These calculated values have been blurred a little, so none is exact.

Evaluating the valence band offset of TeO2 with respect to ScTaO4 for P41212 TeO2(100) on P2/c ScTaO4(010) with approximate r2SCAN+rVV10 with HSE06 band edges gives about -0.02 eV.
With the approximate r2SCAN+rVV10 with HSE06 band edges functional, the electron Schottky barrier for an Ag3Sn(100) contact to cubic GeTe(110) (remark: this method failed a lab check: a barrier's change between two metals on one substrate) works out to 0.29 eV.
If approximate PBE0 is used for the P-Sn pair (P(Si)–Sn(Si)) in α-quartz SiO2 (No. 154), the resulting association energy (positive = bound) for P(Si) (q = +1) + Sn(Si) (q = 0) → (P(Si)–Sn(Si)) (q = +1) is 0.0 eV.
Going by approximate HSE, the association energy (positive = bound) for Fermi level at the host's own trapped hole's level for Ba on Hf's site next to Ti on Hf's site in monoclinic HfO2 (P21/c) (remark: the host may rearrange around Ba_Hf–Ti_Hf(0); the host may rearrange around Ba_Hf(+1); a lower state of Ba_Hf(+1) may be missing) should be 0.20 eV.
As for N on O's site next to a vacancy of O in anatase TiO2 (I41/amd) (remark: a level of N_O–v_O may be missing), the metastable (4+/3+) transition level below the conduction band with approximate HSE comes out at about 2.1 eV.
Property: conduction band offset of MgAl2S4 with respect to HfNI; system: MgAl2S4 on HfNI; approximate r2SCAN+rVV10 with HSE06 band edges value: about 0.8 eV.
The conduction band offset of Mo0.25W0.75S2 with respect to WTeS that approximate r2SCAN+rVV10 with HSE06 band edges assigns to a Mo0.25W0.75S2/WTeS heterobilayer is 0.89 eV.
Modelling Ge on Al's site next to Zn on Al's site in alpha-Al2O3 (R-3c) with approximate HSE, one finds that the association energy (positive = bound) for neutral defects is 6.35 eV.
Going by approximate r2SCAN+rVV10 with HSE06 band edges, the conduction band offset of WSi2N4 with respect to In2Se3-tet for a WSi2N4/In2Se3-tet heterobilayer should be 1.3 eV.
For Pt migration by the interstitial mechanism in Al2O3 (R-3c, corundum, charge 0) (remark: r2SCAN's barrier changed by +0.32 eV from the smaller supercell to the larger, so it may not be converged in the cell's size), we find the approximate r²SCAN barrier to long-range migration in three dimensions to be 0.9 eV.
Note that the approximate r2SCAN+rVV10 with HSE06 band edges valence band offset of CaSnO3 with respect to In2Si2O7 for ilmenite-type CaSnO3(0001)/In2Si2O7(110) is about 0.4 eV.
If you need the separation work for GaSe(0001) (P63/mmc) on Ta3N5(001), approximate r2SCAN+rVV10 gives about 0.0 J m-2.
Method: approximate r2SCAN+rVV10 with HSE06 band edges; property: conduction band offset of SrH2 with respect to SrBr2; structure: SrH2(100)/SrBr2(100); value: 0.5 eV.
Property: (0/−) acceptor level above the valence band; system: the C-C pair (C(Ge)–C(Ge)) in diamond-cubic Ge; approximate HSE value: about 0.36 eV.
What does approximate PBE0 give for the association energy (positive = bound) for Ga(Al) (q = 0) + S(N) (q = +1) → (Ga(Al)–S(N)) (q = +1) of the Ga-S pair (Ga(Al)–S(N)) in w-AlN? about 0.0 eV.
Approximate HSE predicts the association energy (positive = bound) for neutral defects for the F-N pair (F(O)–N(O)) in alpha-Al2O3 to be 5.79 eV.
